V4NiC2S4 (P2/m) was studied in ML-DFT (r2SCAN) (remark: probably metallic, and in good metals electrons carry most of the heat), where its minimum lattice thermal conductivity equals 1.59 W/(m K).
Within ML-DFT (r2SCAN), SnHf2As4 (P-4m2) (remark: probably metallic, and in good metals electrons carry most of the heat) is found to have a minimum lattice thermal conductivity of 0.615 W/(m K).